Be2SnGeP4 [I-4, no. 82]
functional: ML-r²SCAN
frequency of the uppermost LO branch as q → 0: 586 1/cm

ZnAl2TePo3 [P1, no. 1]
functional: ML-r2SCAN+rVV10
frequency of the uppermost LO branch as q → 0: 323 1/cm

Cr4SF6 [P42/nmc]
functional: ML-r2SCAN+U
frequency of the uppermost LO branch as q → 0: 552 1/cm

SrCa2Y2AlN5 [P-1, no. 2]
functional: ML-r²SCAN
frequency of the uppermost LO branch as q → 0: 731 1/cm

Ga9Al7O24 [Pm]
functional: ML-r²SCAN
frequency of the uppermost LO branch as q → 0: 895 1/cm

Cs6Ni6Te8Pt3Se4 [P2, no. 3]
functional: ML-r²SCAN
frequency of the uppermost LO branch as q → 0: 249 1/cm

Cs2La5Sm5S16 [P2_1/c, no. 14]
functional: ML-r²SCAN
frequency of the uppermost LO branch as q → 0: 338 1/cm

Y2Ti4O11 [C2/c, no. 15]
functional: ML-r²SCAN
frequency of the uppermost LO branch as q → 0: 855 1/cm

MgAs2O4 [Cm, no. 8]
functional: ML-r2SCAN+U
frequency of the uppermost LO branch as q → 0: 837 1/cm

NiMnP2S7 [C2, no. 5]
functional: ML-r2SCAN+U
frequency of the uppermost LO branch as q → 0: 613 1/cm

AgMg2GaSe4 [I-42m, no. 121]
functional: ML-r²SCAN
frequency of the uppermost LO branch as q → 0: 322 1/cm

MgPdF6 [R-3, no. 148]
functional: ML-r²SCAN
frequency of the uppermost LO branch as q → 0: 676 1/cm

C8H12BrN3O3S [P2_1, no. 4]
functional: ML-r²SCAN
frequency of the uppermost LO branch as q → 0: 3480 1/cm

Be2SnSiP4 [I-4, no. 82]
functional: ML-r²SCAN
frequency of the uppermost LO branch as q → 0: 600 1/cm

Sr3CaCoO6 [R-3c]
functional: ML-r2SCAN+U
frequency of the uppermost LO branch as q → 0: 584 1/cm

WBr2Te2 [C2/m, no. 12]
functional: ML-r2SCAN+rVV10
frequency of the uppermost LO branch as q → 0: 238 1/cm